# Values estimated by a neural network for materials that may not exist (not first-principles results)

crystal	symmetry	system	functional	remark	result
Ba2ZrO4	I4/mmm	-	ML-DFT-r2SCAN	-	average lattice thermal conductivity κ_L at room temperature without isotope scattering (Boltzmann transport equation, r2SCAN) 3.7 W/m·K
tetragonal Ba2ZnN2(110) covered by cubic Ge(110)	-	-	ML-r2SCAN+rVV10 with HSE06 band edges	-	valence band offset ΔE_v (positive if lower in Ba2ZnN2) 1.16 eV
Ba3Sr2Nb10O30	P-31m	-	ML-DD-r2SCANH with spin-orbit coupling	-	predicted band gap E_g 4.83 eV
monolayer PtSe2 on RuAl(110)	-	-	ML-r2SCAN+rVV10	-	work of separation without relaxation 1.81 J m⁻²
Sn7PdCr8O32	P1	-	ML-DFT-r2SCAN	-	predicted band gap E_g 0.30 eV
Ta2Se contact to monolayer PbI2	-	-	ML-r2SCAN+rVV10 with HSE06 band edges	this method failed a lab check	E_c − E_F at the interface -0.31 eV
SrHf0.5Sn0.5O3/LaAl0.75Lu0.25O3 on LaInO3(001)	-	-	an ML model of a dielectric-dependent hybrid with spin–orbit coupling	this method failed a lab check	conduction band offset ΔE_c (positive if lower in SrHf0.5Sn0.5O3) -0.06 eV
CdB2GeN4	I-42m	-	ML-DFT-r2SCAN	-	elastic shear modulus 132 GPa
CeNi2Al3	P6/mmm	-	ML-DFT-r2SCAN	-	formation energy -0.61 eV per atom
S2O3	R-3c	-	ML-DFT-HSE06	-	high-frequency dielectric constant 3.17
SrHfO3/Sr0.5Pb0.5SnO3 heterojunction on KNbO3(001)	-	-	an ML model of a dielectric-dependent hybrid with spin–orbit coupling	this method failed a lab check	conduction band offset ΔE_c (positive if lower in SrHfO3) -2.04 eV
amorphous Ga3Ge7Se90	-	-	ML-r2SCAN with HSE06's shift	a learned potential made the glass; this method failed a lab check	predicted Tauc optical gap 1.51 eV
body-centered cubic W(110)/monoclinic SrBi2O4(100) interface	-	-	ML-r2SCAN+rVV10 with HSE06 band edges	this method failed a lab check	E_c − E_F at the interface 0.49 eV
TaOBr3	P21/m	-	ML-DFT-r2SCAN	-	formation energy -1.64 eV per atom
Na2Mn2La12O21	C2/c	-	ML-r2SCAN+U	-	effective mass (holes) 17.1 mₑ
Cs2Ag2SiF12	Pmn21	(211) surface	ML-DFT-r2SCAN	-	γ_surf 0.20 J m⁻²
amorphous As26S63Sn11	-	-	ML-r2SCAN+rVV10	a learned potential made the glass	ρ 3.32 g cm⁻³
ScCo on 6H-SiC(000-1)	-	-	ML-r2SCAN with HSE06 band edges	this method failed a lab check	E_c − E_F at the interface 1.37 eV
BaPd2S3	Immm	-	ML-DFT-r2SCAN	-	compression modulus 62 GPa
BaNd2Ru3Si9	Cm	-	ML-DFT-r2SCAN	4f levels left out	predicted band gap E_g 0.00 eV
film of Ta on InGaP2(110)	-	-	ML-DFT-r2SCAN	-	interfacial energy -0.35 J m⁻²
YIn4GaSb6	Cmce	-	ML-r2SCAN+rVV10	without LO-TO splitting	ω_max(Γ) 204 cm^-1
HgZn3Se3S	R3m	-	ML-r2SCAN+D4	-	formation energy -0.70 eV per atom
amorphous As21Ge7Si5S67	-	-	ML-r2SCAN+D3	a learned potential made the glass	formation energy -0.18 eV per atom